Machine-learning estimates, not calculations

1. Zr(0001) on B-ended W2B(001) (CuAl2 structure): surrogate r²SCAN+rVV10 (remark: this method has passed no lab check, and failed one on pairs that react) work of separation (WoS) 4.72 J m-2
2. Cu3Au(111) [Pm-3m] on a Sm2O2S(0001) [P-3m1] substrate: surrogate r²SCAN+rVV10 (remark: this method failed a lab check: work of separation) work of interfacial separation 0.91 J m-2
3. InSe(0001) [R3m] on a NiCl2(0001) [R-3m] substrate: surrogate r²SCAN+rVV10 work of interfacial separation 0.22 J m-2
4. Ca(111) in contact with WC-terminated W2C(110): surrogate r²SCAN+rVV10 (remark: this method has passed no lab check, and failed one on pairs that react) work of separation (WoS) 2.75 J m-2
5. Ba2TiO4(001) [P21/c] on a Cs2HgO2(110) [I4/mmm] substrate: surrogate r²SCAN+rVV10 work of interfacial separation 0.64 J m-2
6. CoPt(101) [P4/mmm] on a ScTe(10-10) [P63/mmc] substrate: surrogate r²SCAN+rVV10 work of interfacial separation 1.64 J m-2
7. BaH2(100) [Pnma] on a SnF4(001) [I4/mmm] substrate: surrogate r²SCAN+rVV10 work of interfacial separation 1 J m-2
8. LaSn3(100) [Pm-3m] on a Na(100) [Im-3m] substrate: surrogate r²SCAN+rVV10 work of interfacial separation 0.93 J m-2
9. In(110) [I4/mmm] on a TiIr3(110) [Pm-3m] substrate: surrogate r²SCAN+rVV10 work of interfacial separation 3.66 J m-2
10. NaCl(100) [Fm-3m] on a RbLaSe2(0001) [R-3m] substrate: surrogate r²SCAN+rVV10 work of interfacial separation 0.16 J m-2
11. NiB(010) [Cmcm] on a Ta(100) [Im-3m] substrate: surrogate r²SCAN+rVV10 work of interfacial separation 4.57 J m-2
12. TaNi3(010) [Pmmn] on a CuBSe2(101) [I-42d] substrate: surrogate r²SCAN+rVV10 (remark: this method failed a lab check: work of separation) work of interfacial separation 2.75 J m-2
13. Immm V3B4(001) on Pm-3m YMg(110): surrogate r²SCAN+rVV10 work of interfacial separation 3.17 J m-2
14. SrSe(100) [Fm-3m] on a BaO2(001) [I4/mmm] substrate: surrogate r²SCAN+rVV10 work of interfacial separation 0.43 J m-2
15. Ti3AlC2(0001) [P63/mmc] on a PtTe2(0001) [P-3m1] substrate: surrogate r²SCAN+rVV10 work of interfacial separation 2.53 J m-2
16. SrMg2As2(0001) [P-3m1] on a GaP(100) [F-43m] substrate: surrogate r²SCAN+rVV10 work of interfacial separation 1.22 J m-2